Predictions of a model fitted to DFT for known or invented materials

Formula & Space group & Method & Remark & Result \\
\hline
single-layer BiOCl contacted by HfTe2 & - & ML-r²SCAN+rVV10 & - & work per unit area to rigidly separate the interface 0.20 J/m² \\
trigonal W3MoSe2S6 & P3m1 & ML-r²SCAN+rVV10 & without LO-TO splitting & top zone-centre optical mode 458 1/cm \\